These calculated values have been blurred a little, so none is exact.

Note on the In$_{0.125}$Al$_{0.8125}$Ga$_{0.0625}$As$_{0.1875}$P$_{0.8125}$/In$_{0.3125}$Al$_{0.6875}$As$_{0.5}$P$_{0.5}$ interface grown on GaAs(110): conduction band offset ΔE$_{c}$ (positive if lower in In$_{0.125}$Al$_{0.8125}$Ga$_{0.0625}$As$_{0.1875}$P$_{0.8125}$) with approximate HSE06 + SOC is about 0.1 eV.
What does approximate dielectric-dependent hybrid + SOC give for the conduction band offset ΔE$_{c}$ (positive if lower in PbGeO$_{3}$) of the PbGeO$_{3}$/LaAlO$_{3}$ interface grown on PbGeO$_{3}$(001) (remark: this method failed a lab check: barrier for electrons)? about 3.87 eV.
The value we adopt for the approximate HSE06 + SOC conduction band offset ΔE$_{c}$ (positive if lower in Al$_{0.625}$Ga$_{0.375}$As$_{0.125}$P$_{0.875}$) of the Al$_{0.625}$Ga$_{0.375}$As$_{0.125}$P$_{0.875}$/GaP$_{0.5}$As$_{0.5}$ interface grown on Al$_{0.375}$Ga$_{0.625}$P(110) is about 0.40 eV.
For the conduction band offset ΔE$_{c}$ (positive if lower in PbZr$_{0.5}$Hf$_{0.5}$O$_{3}$) for the PbHf$_{0.5}$Zr$_{0.5}$O$_{3}$/LaScO$_{3}$ interface grown on LaScO$_{3}$(001) (remark: this method failed a lab check: barrier for electrons), the approximate dielectric-dependent hybrid + SOC value is about 2.0 eV.
The entry for the In$_{0.5625}$Al$_{0.4375}$As$_{0.5625}$P$_{0.4375}$/InP interface grown on InP(001) records the approximate HSE06 + SOC conduction band offset ΔE$_{c}$ (positive if lower in In$_{0.5625}$Al$_{0.4375}$As$_{0.5625}$P$_{0.4375}$) as -0.1 eV.
When the Ga$_{0.875}$Al$_{0.125}$P/Ga$_{0.125}$Al$_{0.875}$P interface grown on Al$_{0.125}$Ga$_{0.875}$P(001) is treated with approximate HSE06 + SOC, the conduction band offset ΔE$_{c}$ (positive if lower in Al$_{0.125}$Ga$_{0.875}$P) is about -0.51 eV.
